{"compound": "amorphous Ge20Se37S43 (at.%)", "method": "ML-r2SCAN", "remark": "a learned potential made the glass", "static dielectric constant": 6.21}
{"compound": "Rb3AuO(110) [Pm-3m]/GaAs(100) [F-43m]", "method": "ML-r2SCAN+rVV10", "remark": "this method failed a lab check", "work of separation [J/m²]": 0.81}
{"compound": "C3 N1 Si6 V2", "space_group": "#4", "method": "ML-HSEsol", "remark": "without LO-TO splitting", "top optical phonon [cm⁻¹]": 914}
{"compound": "amorphous Al60Si18Y15Ti7 oxide", "method": "ML-r2SCAN", "remark": "a learned potential made the glass", "formation energy [eV/atom]": -3.20}
{"compound": "amorphous (GeO2)0.78(Al2O3)0.22", "method": "an ML model of a learned potential", "density [g/cm³]": 3.24}
{"compound": "β-Ga2O3/β-Al1.25Ga0.75O3 heterostructure, coherently strained to (−201)-oriented β-AlGaO3", "method": "an ML model of a dielectric-dependent hybrid + SOC", "remark": "this method failed a lab check", "hole barrier from the first layer into the second [eV]": 0.33}
{"compound": "InAlAs2(110) contacted by ScGe", "method": "ML-r2SCAN with HSE06 band edges", "remark": "this method failed a lab check", "electron barrier [eV]": 0.33}
{"compound": "Au1 Ba1 Sr1 Zn3", "space_group": "#69", "system": "(111) facet", "method": "ML-r2SCAN", "work function [eV]": 2.75}
{"compound": "ScCd5BiTe4Se2", "space_group": "P21/c", "method": "ML-rev-vdW-DF2", "predicted band gap [eV]": 0.31}
{"compound": "Na1 Nd1 S2", "space_group": "#166", "system": "at 300 kelvin", "method": "ML-r2SCAN+rVV10", "isotopically pure lattice thermal conductivity [W/(m K)]": 3.6}
{"compound": "indium suboxide", "space_group": "#180", "method": "ML-HSE06", "predicted band gap [eV]": 0.00}
{"compound": "HfSe3(101) [P2_1/m] covered by NbN(100) [Fm-3m]", "method": "ML-r2SCAN+rVV10 with HSE06 band edges", "remark": "this method failed a lab check", "electron barrier [eV]": 0.65}
{"compound": "LaGa/a-Al2O3 interface", "method": "ML-r2SCAN", "remark": "a learned potential made the glass; this method failed a lab check", "effective work function [eV]": 3.35}
{"compound": "magnesium titanate", "space_group": "#148", "method": "ML-GW (G0W0@r2SCAN)", "predicted band gap [eV]": 5.93}
{"compound": "LaZr9O20", "space_group": "P1", "method": "ML-r2SCAN", "hole mass [m_e]": 6.7}
{"compound": "magnesium orthostannate", "space_group": "#74", "system": "at 300 kelvin", "method": "ML-r2SCAN", "isotopically pure lattice thermal conductivity [W/(m K)]": 24.4}